Q: What does ML-r2SCAN+rVV10 with HSE06 band edges give for ML MoSi₂N₄ on a Ru(0001) electrode (remark: this method failed a lab check)?
A: The Schottky barrier to the conduction band is 0.35 eV.

Q: What does ML-r2SCAN+rVV10 give for ML GaTe on a Rh(110) electrode?
A: The Wad (unrelaxed) is 1.67 J m-2.

Task: estimate the ML-r2SCAN+rVV10 with HSE06 band edges result for ML SnO on a Sb(0001) electrode (remark: this method failed a lab check).
Answer: Schottky barrier to the conduction band 1.86 eV

Task: estimate the ML-r2SCAN result for the Al₂O₃/Y₃Ba interface (remark: a learned potential made the glass; this method failed a lab check).
Answer: effective work function 3.28 eV

Task: estimate the ML-r2SCAN result for a single silicon impurity atom in Mo.
Answer: enthalpy of dissolution of the solute from its elemental form -0.54 eV

Task: estimate the ML-r2SCAN result for orthorhombic NaGdGeO₄ [Pnma].
Answer: static dielectric constant κ 9.0

Q: What does ML-r2SCAN+rVV10 give for RbYSe2 [Pn-3m]?
A: The hole effective mass mh* is 0.69 m_0.

Task: estimate the ML-r2SCAN result for TiPd8Sn2 [C2/m].
Answer: plasma frequency ωp 3.35 eV

Task: estimate the ML model of a dielectric-dependent hybrid+SOC result for the β-Al₀.₂₅In₀.₂₅Ga₁.₅O₃/β-Al₁.₅In₀.₂₅Ga₀.₂₅O₃ heterojunction, (010) orientation, at the in-plane lattice constant of β-Al₁.₅Ga₀.₅O₃ (remark: this method failed a lab check).
Answer: ΔEv (β-Al₀.₂₅In₀.₂₅Ga₁.₅O₃ relative to β-Al₁.₅In₀.₂₅Ga₀.₂₅O₃) 0.27 eV

Task: estimate the ML-r2SCAN result for BaIrAgGa2 [P4/mmm].
Answer: bulk elastic modulus 80 GPa

Q: What does ML-r2SCAN+rVV10 give for amorphous Ti₀.₈₉Mg₀.₁₁O₁.₈₉ (remark: a learned potential made the glass)?
A: The ρ is 3.87 g/cm3.

Q: What does ML-r2SCAN give for amorphous Si₀.₄₈Hf₀.₃₇Al₀.₁₅O₁.₉₂₅ (remark: a learned potential made the glass)?
A: The zero-frequency dielectric constant is 8.3.